# Estimates from a network trained on simulations (not calculations)

amorphous SiO2/HfO2 with an oxide layer of 75% Mo and 25% Nd was studied in ML-r2SCAN (remark: a learned potential made the glass; this method failed a lab check; the HfO2 is largely crystalline), where its threshold voltage shift ΔV_th equals -0.337 V.
a-SiO2/a-HfO2 (oxide layer: 75% Li + 25% Ga) was studied in ML-r2SCAN (remark: a learned potential made the glass; this method failed a lab check; the HfO2 is largely crystalline), where its threshold voltage shift ΔV_th equals -0.702 V.
the a-SiO2/tungsten oxide/a-HfO2 heterostructure with an interlayer cation sheet density of 10.9×10¹⁴ cm⁻² was studied in ML-r2SCAN (remark: a learned potential made the glass; this method failed a lab check; the HfO2 is largely crystalline), where its threshold voltage shift ΔV_th equals -0.222 V.
amorphous SiO2/HfO2 with an oxide layer of 75% Be and 25% Sr was studied in ML-r2SCAN (remark: a learned potential made the glass; this method failed a lab check; the HfO2 is largely crystalline), where its threshold voltage shift ΔV_th equals -0.315 V.
a-SiO2/a-HfO2 (oxide layer: 50% Ba + 50% Tl) was studied in ML-r2SCAN (remark: a learned potential made the glass; this method failed a lab check; the HfO2 is largely crystalline), where its threshold voltage shift ΔV_th equals -1.284 V.
a-SiO2/a-HfO2 (oxide layer: 75% Sr + 25% Sm) was studied in ML-r2SCAN (remark: a learned potential made the glass; this method failed a lab check; the HfO2 is largely crystalline), where its threshold voltage shift ΔV_th equals -1.026 V.
Within ML-r2SCAN, a-SiO2/a-HfO2 (oxide layer: 75% Ga + 25% Al) (remark: a learned potential made the glass; this method failed a lab check; the HfO2 is largely crystalline) is found to have a threshold voltage shift ΔV_th of 0.151 V.
Within ML-r2SCAN, a-SiO2/a-HfO2 (oxide layer: 75% Na + 25% Sn) (remark: a learned potential made the glass; this method failed a lab check; the HfO2 is largely crystalline) is found to have a threshold voltage shift ΔV_th of -1.262 V.
Within ML-r2SCAN, SmO_x-inserted amorphous SiO2/HfO2 (remark: a learned potential made the glass; this method failed a lab check; the HfO2 is largely crystalline) is found to have a threshold voltage shift ΔV_th of -0.492 V.
a-SiO2/a-HfO2 (oxide layer: 50% La + 50% Th) was studied in ML-r2SCAN (remark: a learned potential made the glass; this method failed a lab check; the HfO2 is largely crystalline), where its threshold voltage shift ΔV_th equals -0.515 V.
Within ML-r2SCAN, a-SiO2/a-HfO2 (oxide layer: 75% Ba + 25% In) (remark: a learned potential made the glass; this method failed a lab check; the HfO2 is largely crystalline) is found to have a threshold voltage shift ΔV_th of -1.149 V.
amorphous SiO2/HfO2 with an oxide layer of 75% Nd and 25% Y was studied in ML-r2SCAN (remark: a learned potential made the glass; this method failed a lab check; the HfO2 is largely crystalline), where its threshold voltage shift ΔV_th equals -0.545 V.
amorphous SiO2/HfO2 with an oxide layer of 75% Ti and 25% Ho was studied in ML-r2SCAN (remark: a learned potential made the glass; this method failed a lab check; the HfO2 is largely crystalline), where its threshold voltage shift ΔV_th equals -0.111 V.
amorphous SiO2/HfO2 with an oxide layer of 50% Ca and 50% Sc, at 3.6×10¹⁴ cations/cm² was studied in ML-r2SCAN (remark: a learned potential made the glass; this method failed a lab check; the HfO2 is largely crystalline), where its threshold voltage shift ΔV_th equals -0.524 V.
a-SiO2/a-HfO2 (oxide layer: 75% Ge + 25% Nd) was studied in ML-r2SCAN (remark: a learned potential made the glass; this method failed a lab check; the HfO2 is largely crystalline), where its threshold voltage shift ΔV_th equals -0.201 V.
Within ML-r2SCAN, a-SiO2/a-HfO2 (oxide layer: 50% In + 50% Y) (remark: a learned potential made the glass; this method failed a lab check; the HfO2 is largely crystalline) is found to have a threshold voltage shift ΔV_th of -0.263 V.
a-SiO2/a-HfO2 (oxide layer: 75% W + 25% Be) was studied in ML-r2SCAN (remark: a learned potential made the glass; this method failed a lab check; the HfO2 is largely crystalline), where its threshold voltage shift ΔV_th equals -0.082 V.
a-SiO2/a-HfO2 (oxide layer: 50% Ag + 50% Sc) was studied in ML-r2SCAN (remark: a learned potential made the glass; this method failed a lab check; the HfO2 is largely crystalline), where its threshold voltage shift ΔV_th equals -0.736 V.
Within ML-r2SCAN, a-SiO2/a-HfO2 (oxide layer: 75% Lu + 25% Mo) (remark: a learned potential made the glass; this method failed a lab check; the HfO2 is largely crystalline) is found to have a threshold voltage shift ΔV_th of -0.153 V.
Within ML-r2SCAN, a-SiO2/a-HfO2 (oxide layer: 75% Ag + 25% Be) (remark: a learned potential made the glass; this method failed a lab check; the HfO2 is largely crystalline) is found to have a threshold voltage shift ΔV_th of -0.816 V.
a-SiO2/a-HfO2 (oxide layer: 75% Ba + 25% Ho) was studied in ML-r2SCAN (remark: a learned potential made the glass; this method failed a lab check; the HfO2 is largely crystalline), where its threshold voltage shift ΔV_th equals -1.149 V.
Within ML-r2SCAN, a-SiO2/a-HfO2 (oxide layer: 75% Sc + 25% Ca) (remark: a learned potential made the glass; this method failed a lab check; the HfO2 is largely crystalline) is found to have a threshold voltage shift ΔV_th of -0.333 V.
Within ML-r2SCAN, a-SiO2/a-HfO2 (oxide layer: 75% Lu + 25% Po) (remark: a learned potential made the glass; this method failed a lab check; the HfO2 is largely crystalline) is found to have a threshold voltage shift ΔV_th of -0.614 V.
a-SiO2/a-HfO2 (oxide layer: 50% Cs + 50% Y) was studied in ML-r2SCAN (remark: a learned potential made the glass; this method failed a lab check; the HfO2 is largely crystalline), where its threshold voltage shift ΔV_th equals -1.211 V.
a-SiO2/a-HfO2 (oxide layer: 75% U + 25% Sr) was studied in ML-r2SCAN (remark: a learned potential made the glass; this method failed a lab check; the HfO2 is largely crystalline), where its threshold voltage shift ΔV_th equals -0.350 V.
a-SiO2/a-HfO2 (oxide layer: 75% Yb + 25% Na) was studied in ML-r2SCAN (remark: a learned potential made the glass; this method failed a lab check; the HfO2 is largely crystalline), where its threshold voltage shift ΔV_th equals -0.715 V.
Within ML-r2SCAN, a-SiO2/a-HfO2 (oxide layer: 75% Ba + 25% Li) (remark: a learned potential made the glass; this method failed a lab check; the HfO2 is largely crystalline) is found to have a threshold voltage shift ΔV_th of -1.304 V.
Within ML-r2SCAN, a-SiO2/a-HfO2 (oxide layer: 75% Sc + 25% Mo) (remark: a learned potential made the glass; this method failed a lab check; the HfO2 is largely crystalline) is found to have a threshold voltage shift ΔV_th of -0.146 V.
Within ML-r2SCAN, a-SiO2/a-HfO2 (oxide layer: 50% Dy + 50% B) (remark: a learned potential made the glass; this method failed a lab check; the HfO2 is largely crystalline) is found to have a threshold voltage shift ΔV_th of -0.261 V.
a-SiO2/a-HfO2 (oxide layer: 75% Yb + 25% Ca) was studied in ML-r2SCAN (remark: a learned potential made the glass; this method failed a lab check; the HfO2 is largely crystalline), where its threshold voltage shift ΔV_th equals -0.439 V.
Within ML-r2SCAN, a-SiO2/a-HfO2 (oxide layer: 50% B + 50% Pr) (remark: a learned potential made the glass; this method failed a lab check; the HfO2 is largely crystalline) is found to have a threshold voltage shift ΔV_th of -0.423 V.
Within ML-r2SCAN, a-SiO2/a-HfO2 (oxide layer: 50% Al + 50% Ta) (remark: a learned potential made the glass; this method failed a lab check; the HfO2 is largely crystalline) is found to have a threshold voltage shift ΔV_th of 0.065 V.